Approximate values from a learned model for real and hypothetical materials (not calculations).

MgO6Si2Zn (R3); ML-DFT-r2SCAN (remark: without LO-TO splitting); top zone-centre optical mode: 843 cm^-1